Neural-network predictions for materials that may not exist (not calculations):

| Formula | Space group | Method | Remark | Result |
|---|---|---|---|---|
| ZrTi2Al3Zn3Cr | P4/mmm | ML-r2SCAN | - | ωp 3.00 eV |
| In0.0625Al0.4375Ga0.5N/Al0.75Ga0.25N heterostructure, (0001) orientation, at the in-plane lattice constant of GaN | - | ML-HSE06 + SOC | this method failed a lab check | valence-band offset (first layer minus the second layer) 0.20 eV |
| Ba6Y2W3O18 | R-3m | ML-r2SCAN | without LO-TO splitting | highest-frequency Γ mode without LO–TO splitting 869 cm-1 |
| TaB6 | P-1 | ML-r2SCAN | - | resistivity ρ at 300 K 20.6 μΩ cm |
| Ca6Mg5Ag | Cmmm | ML-r2SCAN | - | modulus of rigidity (G) 14.7 GPa |
| CaMg2Bi2(0001) (P-3m1)/MgWO4(010) (P2/c) heterointerface | - | ML-r2SCAN+rVV10 with HSE06 band edges | - | valence-band offset (film minus the substrate) 4.98 eV |
| U3O8(OH)2 (010) | P-1 | ML-r2SCAN | - | γ_surf 0.36 J/m² |
| Bi3Sb5O12 | P1 | ML-r2SCAN+D4 | without LO-TO splitting | highest-frequency Γ mode without LO–TO splitting 724 cm-1 |
| TiAl(101)–WO3(001) interface | - | ML-r2SCAN+rVV10 with HSE06 band edges | - | Schottky barrier height for electrons -0.02 eV |
| glassy nickel-gallium-phosphorus (29 at.% Ni, 22 at.% Ga and 49 at.% P) | - | ML-r2SCAN | a learned potential made the glass | volumetric mass density 5.04 g/cm³ |
| Ca2Al5F19 (011) | P-1 | ML-r2SCAN | - | valence band maximum below the vacuum level 9.57 eV |
| P63mc AlN(10-10) on I4/mmm Na2HgO2(110) | - | ML-r2SCAN+rVV10 with HSE06 band edges | - | valence-band offset (film minus the substrate) 0.91 eV |